Estimated by a model fitted to DFT

According to ML-estimated r2SCAN+rVV10, TiW(111) [bcc (111)]/Ir(111) has a work per unit area to separate the interface into two free surfaces of 5.48 J m⁻².

According to ML-estimated r2SCAN+rVV10, Fm-3m KI(110) on I41/a CaWO4(112) has a work per unit area to separate the interface into two free surfaces of 0.37 J m⁻².

According to ML-estimated r2SCAN+rVV10, P4/nmm LaSF(001) on R-3c Al2O3(0001) has a work per unit area to separate the interface into two free surfaces of 1.11 J m⁻².

According to ML-estimated r2SCAN+rVV10, Ti(0001) on top of Ta-terminated Ta₂B(001) (CuAl2 type) (remark: this method has passed no lab check, and failed one on pairs that react) has a reversible work per unit area to separate the interface into two free surfaces of 4.66 J m⁻².

According to ML-estimated r2SCAN+rVV10, FePt(101)/RbHgF₃(110) (remark: this method failed a lab check: work of separation) has a work per unit area to separate the interface into two free surfaces of 1.41 J m⁻².

At the ML-estimated r2SCAN+rVV10 level, Cu₁₅Si₄(110)/NbSi₂(101̄0) shows a work per unit area to separate the interface into two free surfaces of 3.57 J m⁻².

According to ML-estimated r2SCAN+rVV10, La(111) on top of B-terminated ScB₂(0001) (aluminium diboride type) (remark: this method has passed no lab check, and failed one on pairs that react) has a reversible work per unit area to separate the interface into two free surfaces of 4.64 J m⁻².

At the ML-estimated r2SCAN+rVV10 level, SrNbO₃(101)/Rb₂HgO₂(001) (remark: this method failed a lab check: work of separation) shows a work per unit area to separate the interface into two free surfaces of 3.17 J m⁻².

At the ML-estimated r2SCAN+rVV10 level, W₂B(001)/ZnTe(100) (remark: this method failed a lab check: work of separation) shows a work per unit area to separate the interface into two free surfaces of 2.22 J m⁻².

At the ML-estimated r2SCAN+rVV10 level, PaIr₃(100)/Cu₆Sn₅(110) shows a work per unit area to separate the interface into two free surfaces of 3.96 J m⁻².

At the ML-estimated r2SCAN+rVV10 level, Fd-3m LaPt2(110) on Fd-3m C(110) (remark: this method failed a lab check: work of separation) shows a work per unit area to separate the interface into two free surfaces of 3.44 J m⁻².

At the ML-estimated r2SCAN+rVV10 level, Cu₁₅Si₄(110)/Hf(101̄0) shows a work per unit area to separate the interface into two free surfaces of 3.9 J m⁻².

At the ML-estimated r2SCAN+rVV10 level, SrSn(010)/InBr(110) (remark: this method failed a lab check: work of separation) shows a work per unit area to separate the interface into two free surfaces of 0.61 J m⁻².

According to ML-estimated r2SCAN+rVV10, Fd-3m HfMo2(100) on Cmcm ScGe2(010) has a work per unit area to separate the interface into two free surfaces of 4.59 J m⁻².

According to ML-estimated r2SCAN+rVV10, ScB₂(0001)/TaIr₃(111) has a work per unit area to separate the interface into two free surfaces of 6.04 J m⁻².

At the ML-estimated r2SCAN+rVV10 level, Nb₃S₄(112̄0)/LaTe(100) shows a work per unit area to separate the interface into two free surfaces of 1.18 J m⁻².

According to ML-estimated r2SCAN+rVV10, TaO₂(100)/CdAs₂(110) (remark: this method failed a lab check: work of separation) has a work per unit area to separate the interface into two free surfaces of 0.56 J m⁻².

According to ML-estimated r2SCAN+rVV10, Ag(111) on top of Nb-terminated Nb₂AlC(0001) (211 MAX type) (remark: this method has passed no lab check, and failed one on pairs that react) has a reversible work per unit area to separate the interface into two free surfaces of 3.28 J m⁻².

At the ML-estimated r2SCAN+rVV10 level, NiGe(101)/BaAgP(0001) (remark: this method failed a lab check: work of separation) shows a work per unit area to separate the interface into two free surfaces of 1.02 J m⁻².

According to ML-estimated r2SCAN+rVV10, P63/mmc PtSb(10-10) on R-3c AlF3(11-20) (remark: this method failed a lab check: work of separation) has a work per unit area to separate the interface into two free surfaces of 0.31 J m⁻².

At the ML-estimated r2SCAN+rVV10 level, Li(100)/PdCoO₂(0001) shows a work per unit area to separate the interface into two free surfaces of 4.93 J m⁻².

At the ML-estimated r2SCAN+rVV10 level, Pt3Sn(111) on B-ended ScB2(0001) (aluminium diboride structure) (remark: this method has passed no lab check, and failed one on pairs that react) shows a reversible work per unit area to separate the interface into two free surfaces of 3.67 J m⁻².

At the ML-estimated r2SCAN+rVV10 level, ThRh₃(100)/InAs(100) (remark: this method failed a lab check: work of separation) shows a work per unit area to separate the interface into two free surfaces of 3.9 J m⁻².

According to ML-estimated r2SCAN+rVV10, ThP(100)/Sb₂Se₃(100) (remark: this method failed a lab check: work of separation) has a work per unit area to separate the interface into two free surfaces of 1.06 J m⁻².

According to ML-estimated r2SCAN+rVV10, Fd-3m MgAl2O4(110) on P31c Si3N4(10-10) has a work per unit area to separate the interface into two free surfaces of 3.31 J m⁻².

At the ML-estimated r2SCAN+rVV10 level, Sr(001) on top of CaO(110) (rock salt type) (remark: this method failed a lab check: a work of adhesion's change between two substrates) shows a reversible work per unit area to separate the interface into two free surfaces of 1.1 J m⁻².

At the ML-estimated r2SCAN+rVV10 level, Pt₂Ge₃(100)/Ta₂C(0001) shows a work per unit area to separate the interface into two free surfaces of 3.98 J m⁻².

According to ML-estimated r2SCAN+rVV10, Immm Na2PtO2(011) on I-42d CuAlS2(110) has a work per unit area to separate the interface into two free surfaces of 0.77 J m⁻².

According to ML-estimated r2SCAN+rVV10, P42/n Zr3Ge(100) on P4/nmm SnO(001) (remark: this method failed a lab check: work of separation) has a work per unit area to separate the interface into two free surfaces of 1.58 J m⁻².

According to ML-estimated r2SCAN+rVV10, Sr(101̄0)/Y₄C₅(010) has a work per unit area to separate the interface into two free surfaces of 1.76 J m⁻².

At the ML-estimated r2SCAN+rVV10 level, Cd(0001) on top of RuSi(110) (caesium chloride type) (remark: this method has passed no lab check, and failed one on pairs that react) shows a reversible work per unit area to separate the interface into two free surfaces of 1.56 J m⁻².

At the ML-estimated r2SCAN+rVV10 level, Pm-3m LaPb3(111) on P63/mmc Mg(0001) shows a work per unit area to separate the interface into two free surfaces of 1.21 J m⁻².